Neural-network predictions (not calculations).

| crystal | symmetry | theory | result |
|---|---|---|---|
| rock-salt lithium fluoride (100)/tetragonal copper gallium sulfide (110) interface, coincidence cell 2 | - | ML-r2SCAN+rVV10 | interfacial dipole -1.4 eV |
| MoCo8 | I4/mmm, No. 139 | ML-DFT (r2SCAN) | lowest Drude plasma frequency 4.0 eV |